tetragonal Ni4Be3Ge2 (space group I4mm, tetragonal); ML-r2SCAN; bulk resistivity at room temperature: 17 μΩ·cm
Y2Pd6In (space group Fm-3m); ML-r2SCAN; bulk resistivity at room temperature: 13 μΩ·cm
trigonal VCo3Zn2 (space group P-3m1, trigonal); ML-PBEsol + SOC; bulk resistivity at room temperature: 39 μΩ·cm
tetragonal Mg4Co3Si6C2 (space group P4/mmm, tetragonal); ML-PBEsol; bulk resistivity at room temperature: 34 μΩ·cm
orthorhombic Sr3IrIn (space group Pmmn, orthorhombic); ML-r2SCAN; bulk resistivity at room temperature: 65 μΩ·cm
ThMn3In3C4 (space group P4/mmm); ML-r2SCAN; bulk resistivity at room temperature: 51 μΩ·cm
Sr6La5Al6Ni3Ge7 (space group Immm); ML-r2SCAN; bulk resistivity at room temperature: 119 μΩ·cm
Sr2CoCu (space group R3m); ML-PBEsol + SOC; bulk resistivity at room temperature: 22 μΩ·cm